Calculated results with some random noise added

approximate HSE06 run on monoclinic HfO2, Nb on Hf's site next to interstitial N (remark: Nb_Hf–N_i can rearrange into a lower defect; N_i(-3) can rearrange into a lower defect; the host may rearrange around N_i(-3); N_i can rearrange into a lower defect) finished: binding energy (positive if they attract) (Fermi level at the conduction band's bottom) = -0.08 eV
approximate HSE06 run on 4H-SiC, Mg_Si substitutional defect paired with Cl substituting for C at nearest-neighbour distance (remark: at or just beyond a band edge in HSE06) finished: transition level above valence band (+2/+1) = -0.24 eV
approximate HSE06 run on wurtzite GaN, C_Ga-C_Ga complex finished: charge-conserving binding energy for C_Ga(+1) + C_Ga(+1) → C_Ga–C_Ga(+2) = 0.7 eV
approximate r2SCAN run on Al2O3 [C2/m], Ar migration by the interstitial mechanism, θ-phase, charge 0 finished: migration barrier (along [0 1 0]) = 0.45 eV
approximate HSE06 run on zinc-blende CdTe, Ag on Cd's site finished: thermodynamic charge transition level (0/-1) from the valence band = 0.1 eV
approximate HSE06 run on zinc-blende ZnS [F-43m], vacancy left by a missing S atom directly beside a single H interstitial finished: binding energy (positive if they attract) (between neutral defects) = 1.97 eV
approximate HSE06 run on rutile (TiO2), extra, interstitial H atom paired with a H atom at an interstitial site (remark: sensitive to the host's soft mode) finished: binding energy (positive if they attract) (between neutral defects) = 0.07 eV
approximate HSE06 run on hexagonal La2O3, complex of Hf at a La site and substitutional Sr on the La sublattice (remark: a level of Hf_La(0) may be missing) finished: binding energy (positive if they attract) (between neutral defects) = 4.76 eV